At the ML-DD-RSH-CAM level, O vacancy in Pb2LuTaO6 (P21/c) (remark: further charges may be stable) shows a transition level above valence band (+1/0) of 3.4 eV.

At the ML-HSE06 hybrid DFT level, N on O's site in BaSb2(V2O7)2 (P-1) (remark: further charges may be stable) shows a transition level above valence band (+1/0) of 1.0 eV.

According to ML-HSE06 hybrid DFT, Cl on the S site in ordered AuGaSe$_{0.5}$S$_{1.5}$ (C2) (remark: further charges may be stable) has a transition level above valence band (+1/0) of 1.8 eV.

According to ML-r²SCAN with HSE06 band edges, F on the O site in BaGeTeO$_{6}$ (P-6c2) (remark: further charges may be stable) has a transition level above valence band (+1/0) of 3.7 eV.

According to ML-r²SCAN with HSE06 band edges, interstitial N in Hf3O3N2 (Cm) (remark: further charges may be stable) has a transition level above valence band (+1/0) of 1.3 eV.

At the ML-r²SCAN with HSE06 band edges level, La on the Ba site in Ba$_{3}$NF$_{3}$ (P2$_{1}$/m) (remark: further charges may be stable) shows a transition level above valence band (+1/0) of 2.2 eV.

According to ML-HSE06 hybrid DFT, Fe on Sn's site in Sn3N4 (Fd-3m) (remark: further charges may be stable) has a transition level above valence band (+1/0) of 0.5 eV.

According to ML-r²SCAN with HSE06 band edges, Al on the Mg site in magnesium beryllium oxide MgBeO$_{2}$ (I-42d) (remark: further charges may be stable) has a transition level above valence band (+1/0) of 6.3 eV.

According to ML-r²SCAN with HSE06 band edges, F on the O site in KCa$_{4}$(BO$_{3}$)$_{3}$ (Ama2) (remark: further charges may be stable) has a transition level above valence band (+1/0) of 5.2 eV.

At the ML-HSE06 hybrid DFT level, N on the O site in ordered In$_{0.25}$Ga$_{1.75}$O$_{3}$ (P-1) (remark: further charges may be stable) shows a transition level above valence band (+1/0) of 1.0 eV.

At the ML-HSE06 hybrid DFT level, an Ac-on-Si antisite defect in Ac$_{2}$MgSiN$_{4}$ (P2$_{1}$/m) (remark: further charges may be stable) shows a transition level above valence band (+1/0) of 0.4 eV.

At the ML-r²SCAN with HSE06 band edges level, interstitial Sn in Mg4SnO5 (P21/c) (remark: further charges may be stable) shows a transition level above valence band (+1/0) of 1.6 eV.